Machine-learning estimates, not calculations

surrogate HSE06 run on baddeleyite-type HfO₂, complex formed by substitutional K on the Hf site and substitutional Ti on the Hf site (K(Hf)–Ti(Hf)) finished: binding energy (positive if they attract) (Fermi level at mid-gap) = 0.77 eV
surrogate HSE06 run on monoclinic ZrO₂ (P2₁/c), complex formed by substitutional Ba on the Zr site and substitutional La on the Zr site (Ba(Zr)–La(Zr)) finished: binding energy (positive if they attract) (Ba_Zr(0) + La_Zr(0) → Ba_Zr–La_Zr(0)) = 0.63 eV
estimated HSE06 run on wurtzite GaN, complex formed by substitutional Sc on the Ga site and an O interstitial defect (Sc(Ga)–Oᵢ) finished: binding energy (positive if they attract) (between neutral defects) = 0.56 eV
ML-HSE06 run on 4H-SiC, complex formed by substitutional Cl on the Si site and substitutional P on the C site (Cl(Si)–P(C)) finished: binding energy (positive if they attract) (Cl_Si(+2) + P_C(+1) → Cl_Si–P_C(+3)) = -0.44 eV
ML-HSE06 run on bixbyite In2O3 (Ia-3), Mg on In's site next to Y on In's site finished: binding energy (positive if they attract) (Mg_In(-1) + Y_In(0) → Mg_In–Y_In(-1)) = 0.03 eV
surrogate HSE06 run on zinc-blende InP (F-43m), complex formed by substitutional B on the In site and substitutional La on the In site (B(In)–La(In)) finished: binding energy (positive if they attract) (B_In(0) + La_In(0) → B_In–La_In(0)) = 0.25 eV
estimated HSE06 run on wurtzite AlN (P63mc), Nb on Al's site next to a vacancy of N finished: binding energy (positive if they attract) (Nb_Al(-1) + v_N(-1) → Nb_Al–v_N(-2)) = 3.3 eV
surrogate HSE06 run on diamond cubic Si, complex formed by a substitutional Pd dopant and a Si interstitial (Pd(Si)–Siᵢ) finished: binding energy (positive if they attract) (Pd_Si(0) + Si_i(+2) → Pd_Si–Si_i(+2)) = 1.8 eV